crystal & theory & interface energy [J/m²] \\
\hline
Zr$_5$Si$_3$/diamond(001) Schottky contact & ML-r²SCAN & 3.7 \\
Ti$_2$Pd/GaSb(110) Schottky contact & ML-r²SCAN & 0.3 \\
YIr/InAlAs$_2$(001) Schottky contact & ML-r²SCAN & -0.3 \\
CuAl$_2$/GaN(000$\bar{1}$) Schottky contact & ML-r²SCAN & -0.6 \\
V$_2$C/Si(001) Schottky contact, with Ir segregation & ML-r²SCAN & 1.0 \\
Pt3Te4 on CdSe(10-10) & ML-r²SCAN & 0.6 \\
Y2C on InGaAs2(001) & ML-r²SCAN & -2.1 \\
ScRh3 on Si(111), with segregated O & ML-r²SCAN & -2.6 \\
Y$_3$Si$_5$/GaN(000$\bar{1}$) Schottky contact & ML-r²SCAN & 0.3 \\
LaB$_6$/diamond(001) Schottky contact & ML-r²SCAN & 4.2 \\
PtGe on CdSe(0001) & ML-r²SCAN & 0.8 \\
PtGe2 on AlAs(110) & ML-r²SCAN & 0.7 \\
Ni$_4$B$_3$/Cd$_2$SeTe(001) Schottky contact & ML-r²SCAN & 1.4 \\
V3Si on 4H-SiC(0001) & ML-r²SCAN & 2.0 \\
Ni$_2$In$_3$/AlP(001) Schottky contact & ML-r²SCAN & 1.1 \\
PdCoO$_2$/3C-SiC(001) Schottky contact & ML-r²SCAN & -2.8 \\